ML-DFT-r2SCAN predicts that the Rh_Sc + Sc_Rh antisite pair in Sr3ScRhO6 (No. 167) (charge: 0) has a swap energy ΔE_swap for two nearby atoms of 2.05 eV. ML-r2SCAN+rVV10 predicts that monolayer ZrSe2 on VSe2 has an unrelaxed interfacial cleavage energy of 0.27 J/m². ML-r2SCAN+rVV10 with HSE06 band edges predicts that TbN(100) deposited on LaVO4(010) (remark: 4f levels left out) has a hole barrier from TbN into LaVO4 of 4.04 eV. ML-DFT-r2SCAN gives Ca3Pt2Ga (No. 123) an E_f of -0.78 eV/atom.